Estimated by a model fitted to DFT

When tetragonal TiAl3(112) on hexagonal PtSn(10-10) is calculated with ML-r²SCAN+rVV10, the work of separation is 2.02 J/m².